C24H31BN9Tl (R3m, No. 160) by ML-hybrid DFT (HSE06) => predicted band gap 5.2 eV
PbCu(MoO4)(OH)2 (P2_1/m, No. 11) by ML-r²SCAN+rVV10 and HSE06 => static permittivity 15
Ti (P63/mmc), dilute W solute by ML-DFT (r2SCAN) => heat of solution from its element 0.8 eV
Hg2SiTe4 (I4_1/acd, No. 142), V_{Te} (q = 0) center, Te-rich growth conditions by ML-DFT (r2SCAN) => defect formation energy 1.4 eV